Machine-learning estimates, not calculations

Within surrogate r2SCAN+rVV10, Ca3GeO(110) deposited on CdBr2(0001) [4H polytype] is found to have a work of separation of 0.58 J/m².

rhombohedral LaAlO3(10-14) deposited on Sr2B2O5(001) was studied in surrogate r2SCAN+rVV10, where its work of separation equals 1.41 J/m².

Within surrogate r2SCAN+rVV10, SrHg(110) deposited on CaZrO3(100) (remark: this method failed a lab check: work of separation) is found to have a work of separation of 1.22 J/m².

Within surrogate r2SCAN+rVV10, InS(010) deposited on BP(110) is found to have a work of separation of 1.89 J/m².

BeO(10-10) deposited on BaAl2O4(0001) was studied in surrogate r2SCAN+rVV10, where its work of separation equals 2.15 J/m².

the Zr-terminated SrZrO3(101) (orthorhombic perovskite structure)–Co(0001) interface was studied in surrogate r2SCAN+rVV10 (remark: this method failed a lab check: a work of adhesion's change between two substrates), where its work of separation equals 1.61 J/m².

CuAu3(110) deposited on NbPd3(001) was studied in surrogate r2SCAN+rVV10, where its work of separation equals 3.75 J/m².

Within surrogate r2SCAN+rVV10, ZrH2(101) deposited on IrO2(101) is found to have a work of separation of 4.19 J/m².

AlTi4N3(0001) deposited on BaSi2O5(100) was studied in surrogate r2SCAN+rVV10 (remark: this method failed a lab check: work of separation), where its work of separation equals 0.34 J/m².

P-3m1 TiTe2(0001) on C2/c PrNbO4(22-1) was studied in surrogate r2SCAN+rVV10 (remark: this method failed a lab check: work of separation), where its work of separation equals 0.44 J/m².

HoMg(110) deposited on YOF(0001) was studied in surrogate r2SCAN+rVV10 (remark: this method failed a lab check: work of separation), where its work of separation equals 0.71 J/m².

Within surrogate r2SCAN+rVV10, Fm-3m Cu(111) on I4/mmm Ba2PbO4(001) (remark: this method failed a lab check: work of separation) is found to have a work of separation of 1.06 J/m².

Fm-3m Au(110) on P4/nmm ZrSiSe(001) was studied in surrogate r2SCAN+rVV10, where its work of separation equals 0.84 J/m².

Tc(10-11) deposited on cubic ZnS(100) was studied in surrogate r2SCAN+rVV10 (remark: this method failed a lab check: work of separation), where its work of separation equals 2.69 J/m².

SrSn(010) deposited on ZnGeAs2(110) was studied in surrogate r2SCAN+rVV10 (remark: this method failed a lab check: work of separation), where its work of separation equals 1.04 J/m².

Within surrogate r2SCAN+rVV10, KErTe2(0001) deposited on Li3P(0001) is found to have a work of separation of 0.51 J/m².

Within surrogate r2SCAN+rVV10, I4/mmm OsAl2(001) on I41/amd HfSiO4(110) is found to have a work of separation of 1.31 J/m².

Within surrogate r2SCAN+rVV10, ZrSi2(021) deposited on Tl(10-10) is found to have a work of separation of 1.1 J/m².

Within surrogate r2SCAN+rVV10, Cmc21 Bi2SiO5(110) on F-43m AlP(110) is found to have a work of separation of 1.93 J/m².

TaO2(110) deposited on cubic SrZrO3(100) was studied in surrogate r2SCAN+rVV10 (remark: this method failed a lab check: work of separation), where its work of separation equals 2.08 J/m².

Pt6Si5(001) deposited on MgB2(10-10) was studied in surrogate r2SCAN+rVV10, where its work of separation equals 3.51 J/m².

Ag(110) deposited on AlInAs2(100) [zincblende (110)] was studied in surrogate r2SCAN+rVV10 (remark: this method failed a lab check: work of separation), where its work of separation equals 1.22 J/m².

NbRh3(100) deposited on NdSe(100) was studied in surrogate r2SCAN+rVV10, where its work of separation equals 2.78 J/m².

CdAs2(100) deposited on BaTe3(100) was studied in surrogate r2SCAN+rVV10, where its work of separation equals 0.76 J/m².

Within surrogate r2SCAN+rVV10, GaSb(100) deposited on TmN(100) is found to have a work of separation of 0.84 J/m².

Within surrogate r2SCAN+rVV10, Ta(110) deposited on CaCN2(11-20) (remark: this method failed a lab check: work of separation) is found to have a work of separation of 1.24 J/m².

Within surrogate r2SCAN+rVV10, Cu2SnTe3(121) deposited on Ti5Te4(100) is found to have a work of separation of 0.69 J/m².

WSi2(001) deposited on CaTi2O4(001) was studied in surrogate r2SCAN+rVV10, where its work of separation equals 2.17 J/m².

P63/mmc Re(10-11) on Fm-3m NaCl(110) was studied in surrogate r2SCAN+rVV10 (remark: this method failed a lab check: work of separation), where its work of separation equals 0.61 J/m².

CoPt(100) deposited on MgO(100) was studied in surrogate r2SCAN+rVV10 (remark: this method failed a lab check: work of separation), where its work of separation equals 1.07 J/m².

Within surrogate r2SCAN+rVV10, Pm-3n Nb3Pt(110) on P4/mbm Hf3Ge2(110) is found to have a work of separation of 4.63 J/m².

TaSe3(10-1) deposited on TiC(100) was studied in surrogate r2SCAN+rVV10, where its work of separation equals 0.33 J/m².